Estimates only: a machine-learned model predicted what each named method would give, and no value below is a calculation or measurement. Some random noise has been added.

Within ML-estimated r2SCAN+rVV10, the impurity-modified work of separation for the CuZn(110)/rock salt-type ZrN(001) interface with an amount of Ti equivalent to 0.56 ML (remark: this method has passed no lab check, and failed one on pairs that react) comes to 3.8 J/m².
The value we adopt for the ML-estimated r2SCAN relaxed separation work (lower of the values for leaving the impurity on the film or on the substrate) of the Ag(111)/tetragonal zirconia-type HfO2(101) interface after the addition of C at a coverage of 2/3 ML (remark: not checked against measurements) is 0.19 J/m2.
Within the ML-estimated r2SCAN+rVV10 approximation, the relaxed work of separation (cost per unit area of detaching the film, with the impurity on the more favourable face) for W(110) on Sr-ended cubic perovskite-type SrVO3(001) with N at a coverage of 1/3 ML where the two meet (remark: this method has passed no lab check, and failed one on pairs that react) takes the value 1.13 J/m².
Density functional theory with ML-estimated r2SCAN+rVV10 puts the relaxed separation work for Ca(111) on aluminium diboride-type ScB2(10-11) with P at 12.7 atoms per nm² between them (remark: this method has passed no lab check, and failed one on pairs that react) at 1.4 J/m2.
Applied to the interface between Ir(001) and Ga2O3(11-20) (corundum structure) containing 13.0 atoms/nm² of Ti (remark: this method failed a lab check: a work of adhesion's change between two substrates), ML-estimated r2SCAN+rVV10 gives the relaxed separation work (lower of the values for leaving the impurity on the film or on the substrate) as 4.59 J/m².
The relaxed separation energy per unit area obtained with ML-estimated r2SCAN for Cd(0001) bonded to B-ended NbB2(0001) (aluminium diboride structure) with 8.6 B atoms per square nanometre in between (remark: not checked against measurements) is about 0.5 J/m².
In this work, the relaxed work of separation for the TiN(001)/Mo5Si3(101) (W5Si3 structure) junction incorporating C at 3.8 atoms per nm² (remark: not checked against measurements) at the ML-estimated r2SCAN level is 1.6 J/m².
